Compound, Symmetry, Case, Functional, Remark, Result
"In0.4375Ga0.5625As0.5P0.5/InGaAs (25% In) heterostructure, strained to InP (001)", -, -, ML-HSE06 + SOC, this method failed a lab check, electron barrier from the first layer into the second -0.21 eV
c-BN(001)/Pt3Sn interface, -, -, ML-r2SCAN with HSE06 band edges, this method failed a lab check, electron barrier 3.44 eV
MgFe2O4, Pm, (120) surface, ML-RPBE, -, adsorption energy of CH3 by RPBE 0.35 eV
Cu5ZnGa2, I4/mmm, -, ML-r²SCAN, -, bulk modulus 138 GPa
Rh3Ni4Cu2SeS2O3, P4/mmm, -, ML-r²SCAN, -, bulk modulus 157 GPa
"LaOCl(001) on a Ti5Al2C3(0001) substrate, coincidence cell 2", -, -, ML-r2SCAN+rVV10, this method failed a lab check, work of separation 1.60 J/m²
SnAgPtRh(311) slab, F-43m, -, ML-r²SCAN, -, work function 4.54 eV
La4Ti3O12(0001)/YScO3(001) interface, -, -, ML-r2SCAN+rVV10 with HSE06 band edges, -, valence offset (film less substrate) -0.91 eV